AgCsSiAs2(0 1 0) in Cmme, no. 67 / ML-r²SCAN+rVV10 / ionization potential (IP): 1.79 eV
MgGe4O9 in C2, (100) surface / ML-r²SCAN / ionization potential (IP): 7.76 eV
GaCdNaS3(1 0 0) in Cm, no. 8 / ML-r²SCAN / ionization potential (IP): 5.61 eV
K2Sn2S3 in Pmmn, (010) surface / ML-r²SCAN+rVV10 / ionization potential (IP): 4.13 eV
Hg2Al2S5(0 0 1) in P4_32_12, no. 96 / ML-r²SCAN+D4 / ionization potential (IP): 6.10 eV
PbCs6Se4(0001) in P6_3mc, no. 186 / ML-r²SCAN+rVV10 / ionization potential (IP): 2.25 eV
Sn8In2Al14TeS7(2 0 -1) in C2/m, no. 12 / ML-r²SCAN / ionization potential (IP): 4.73 eV
Cd2NaF5(0 6 1) in Cmcm, no. 63 / ML-r²SCAN+rVV10 / ionization potential (IP): 7.88 eV
RhRbS2(10-14) in R-3m, no. 166 / ML-r²SCAN / ionization potential (IP): 3.65 eV
In3La5Ge3O18(2 1 -1) in P-1, no. 2 / ML-r²SCAN / ionization potential (IP): 6.26 eV
V3Ca3Sr2O13(0001) in P-3, no. 147 / ML-r²SCAN+U+rVV10 / ionization potential (IP): 5.67 eV
GaZn2AgTe4(0 1 0) in Pc, no. 7 / ML-r²SCAN / ionization potential (IP): 5.29 eV